* monoclinic CaHfO<sub>3</sub> (calcium hafnium oxide) (No. 12), Hf<sub>i</sub>: ML-r²SCAN with HSE06 band edges (remark: further charges may be stable) transition level above valence band (0/-1) 5.37 eV
* AgInSiS4 (I-4), In on Si's site: ML-DD-RSH-CAM (remark: further charges may be stable) transition level above valence band (0/-1) 0.92 eV
* monoclinic InAgTeS (No. 9), Cu<sub>Ag</sub>: ML-r²SCAN+rVV10 with HSE06 band edges (remark: further charges may be stable) transition level above valence band (0/-1) 1.29 eV
* monoclinic K<sub>6</sub>Si<sub>2</sub>O<sub>7</sub> (No. 14), Al<sub>Si</sub>: ML-HSE06 (remark: further charges may be stable) transition level above valence band (0/-1) 1.62 eV
* tetragonal ordered Mg<sub>0.5</sub>Zn<sub>0.5</sub>S (No. 115), S<sub>Zn</sub>: ML-r²SCAN+rVV10 with HSE06 band edges (remark: further charges may be stable) transition level above valence band (0/-1) 2.13 eV
* triclinic C<sub>8</sub>H<sub>14</sub>Cl<sub>4</sub>O<sub>5</sub>Sn<sub>2</sub> (No. 2), O<sub>i</sub>: ML-DD-RSH-CAM (remark: further charges may be stable) transition level above valence band (0/-1) 4.64 eV
* GaAlSb2 (R3m), Sn on Sb's site: ML-HSE06 (remark: further charges may be stable) transition level above valence band (0/-1) 0.04 eV
* Na2SnSiS4 (Pmn21), Na on Si's site: ML-r²SCAN+rVV10 with HSE06 band edges (remark: further charges may be stable) transition level above valence band (0/-1) 0.65 eV
* orthorhombic ordered Ba<sub>0.5</sub>Ca<sub>0.5</sub>O (No. 62), K<sub>Ba</sub>: ML-r²SCAN with HSE06 band edges (remark: further charges may be stable) transition level above valence band (0/-1) 0.67 eV
* monoclinic K<sub>2</sub>SiH<sub>2</sub>F<sub>4</sub> (No. 12), V<sub>Si</sub>: ML-HSE06 (remark: further charges may be stable) transition level above valence band (0/-1) 3.65 eV
* triclinic Ge<sub>4</sub>OS<sub>3</sub> (No. 2), V<sub>O</sub>: ML-r²SCAN+rVV10 with HSE06 band edges (remark: further charges may be stable) transition level above valence band (0/-1) 1.24 eV
* ZnSiAsP (I212121), Co on Zn's site: ML-r²SCAN with HSE06 band edges (remark: further charges may be stable) transition level above valence band (0/-1) 1.26 eV
* orthorhombic ordered Ba<sub>0.6</sub>Sr<sub>0.4</sub>Ga<sub>2</sub>Si<sub>2</sub>O<sub>8</sub> (No. 43), Mg<sub>Ga</sub>: ML-HSE06 (remark: further charges may be stable) transition level above valence band (0/-1) 1.02 eV
* cubic AuAg<sub>3</sub>TeS (No. 199), V<sub>Ag</sub>: ML-r²SCAN with HSE06 band edges (remark: further charges may be stable) transition level above valence band (0/-1) 0.01 eV
* rhombohedral InCdPS (No. 160), Mg<sub>In</sub>: ML-HSE06 (remark: further charges may be stable) transition level above valence band (0/-1) 0.06 eV
* tetragonal La<sub>4</sub>Si<sub>2</sub>O<sub>7</sub>Se<sub>3</sub> (No. 141), N<sub>Se</sub>: ML-HSE06 (remark: further charges may be stable) transition level above valence band (0/-1) 0.57 eV